Formula & Space group & Functional & Wavenumber of the most intense infrared band [cm⁻¹] \\
\hline
KNdSiS4 & P21 & ML-r²SCAN+rVV10 and r²SCAN & 509 \\
LiAgBiRhS4 & P1 & ML-DFT-r2SCAN & 253 \\
chalcopyrite silver gallium telluride & - & ML-DFT-r2SCAN & 197 \\
KNd2CuS4 & Cmcm & ML-DFT-r2SCAN & 181 \\